ML-DFT-HSE06 predicts that a K substitutional on Ba (K_Ba) in BaSi₇N₁₀ in Pc (remark: further charges may be stable) has a (0/-1) thermodynamic transition level above the valence band edge of 0.71 eV.
ML-DD-RSH-CAM gives H in an interstitial position (Hᵢ) in Sm₂BeO₄ in Pna2₁ (remark: further charges may be stable; 4f levels left out) a (0/-1) thermodynamic transition level above the valence band edge of 4.69 eV.
ML-DFT-HSE06 gives O on P's site in CaCuP in P63/mmc (remark: further charges may be stable) a (0/-1) thermodynamic transition level above the valence band edge of 0.22 eV.
ML-DFT-HSE06 gives Sc on Al's site in GaAlN2 in I-42d (remark: further charges may be stable) a (0/-1) thermodynamic transition level above the valence band edge of 4.76 eV.
ML-DFT-HSE06 predicts that Ag on O's site in BaCO3 in Pnma (remark: further charges may be stable) has a (0/-1) thermodynamic transition level above the valence band edge of 4.17 eV.
ML-r2SCAN with HSE06 band edges gives interstitial Be in Cd2Be3Se5 in C2 (remark: further charges may be stable) a (0/-1) thermodynamic transition level above the valence band edge of 2.81 eV.
ML-DFT-HSE06 predicts that Ca on Ir's site in Ca16IrSi7O32 in Cm (remark: further charges may be stable) has a (0/-1) thermodynamic transition level above the valence band edge of 1.05 eV.
ML-r2SCAN with HSE06 band edges gives V on Bi's site in Y2BiInO7 in P-1 (remark: further charges may be stable) a (0/-1) thermodynamic transition level above the valence band edge of 2.48 eV.
ML-r2SCAN with HSE06 band edges gives a Cu monovacancy (V_Cu) in Cu₂TeSiS₄ in I4̄2m (remark: further charges may be stable) a (0/-1) thermodynamic transition level above the valence band edge of 0.08 eV.
ML-DFT-HSE06 gives Cs on Se's site in Cs3Y2ScSe3S3 in Cm (remark: further charges may be stable) a (0/-1) thermodynamic transition level above the valence band edge of 2.35 eV.
ML-r2SCAN with HSE06 band edges predicts that a W substitutional on Ta (W_Ta) in Li₈Ta₂O₉ in P1̄ (remark: further charges may be stable) has a (0/-1) thermodynamic transition level above the valence band edge of 4.95 eV.
ML-DFT-HSE06 predicts that a Mn substitutional on Zn (Mn_Zn) in Ca₃Cu₂Zn₂As₄ in P3̄m1 (remark: further charges may be stable) has a (0/-1) thermodynamic transition level above the valence band edge of 0.50 eV.